Estimated by a model fitted to DFT

According to ML-estimated HSE06, vacancy-mediated oxygen diffusion in SiC (P63mc) (4H, on C's site, paired with a vacancy of C, charge -1) has a migration barrier of 3.29 eV.

At the ML-HSE06 level, an interstitial Be atom in the first coordination shell of substitutional N on the O site in monoclinic Ga2O3 shows a pair binding energy at total charge +3 of -0.57 eV.

At the ML-estimated HSE06 level, C on Al's site next to Ga on Al's site in θ-Al2O3 shows a neutral binding energy of 0.05 eV.

According to ML-estimated HSE06, a complex of substitutional Ba on the Ga site and a single Si atom replacing Ga at nearest-neighbour separation in wurtzite GaN has a charge-conserving binding energy for Ba_Ga(0) + Si_Ga(+1) → Ba_Ga–Si_Ga(+1) of 0.54 eV.